Surrogate-model predictions

Q: What does ML-estimated r²SCAN+rVV10 give for a film of P6₃/mmc InSe(0001) on C2/m BiSe₂(101̄)?
A: The work of separation W_sep is 0.2 J/m2.

Q: What does ML-estimated r²SCAN+rVV10 give for a film of I4₁md TaAs(001) on P4̄2₁c Pd₄Se(001)?
A: The work of separation W_sep is 4.8 J/m2.

Task: estimate the ML-estimated r²SCAN+rVV10 result for a film of Im3̄m Mo(111) on Cmcm ScGe(001).
Answer: work of separation W_sep 3.4 J/m2

Q: What does ML-estimated r²SCAN+rVV10 give for a film of Pm3̄m ScPt₃(111) on Fm3̄m LaS(100)?
A: The work of separation W_sep is 2.3 J/m2.